Q: What does ML-r2SCAN give for Cs2Co6SbP6 [P4/mmm]?
A: The plasma frequency is 3.31 eV.

Q: What does ML-r2SCAN give for BaLaRh2In4 [Amm2]?
A: The plasma frequency is 3.48 eV.

Task: estimate the ML-r2SCAN+rVV10 result for Ti3W2 [P4_2/mnm].
Answer: plasma frequency 2.75 eV

Task: estimate the ML-r2SCAN+U result for Ba4Fe3O10 [I4/mmm].
Answer: plasma frequency 2.20 eV

Task: estimate the ML-r2SCAN+rVV10 result for Cd3In2Se6 [P-3m1].
Answer: plasma frequency 0.77 eV

Task: estimate the ML-r2SCAN result for GaPdPt2Rh2 [P4/mmm].
Answer: plasma frequency 5.44 eV

Q: What does ML-r2SCAN give for Al3Pd5 [Pbam]?
A: The plasma frequency is 4.00 eV.

Q: What does ML-r2SCAN give for Cu2Nb3Th16Ti [P4mm]?
A: The plasma frequency is 3.53 eV.